Estimates, from a fitted model

For each compound: ML-estimated isotropic shear modulus [GPa]; ML-estimated total thermal conductivity [W/(m K)]; ML-estimated atomic volume Ω [Å³ per atom]
CrIn2Sb4 | 19.1 3.68 28
Eu3Si8Co2 | 58 6.0 17.6
Sr3Re1.94Ir0.06O7 | 71 3.59 13.4
Dy2CuIn2O7 | 61 3.61 12.9
Al0.995Fe0.005AgO2 | 67 8.5 11.2
CoAl12 | 48.8 47.2 16.3
Si2As2O | 23.8 7.1 20
BaGa4Se6.79S0.21 | 20.8 0.60 26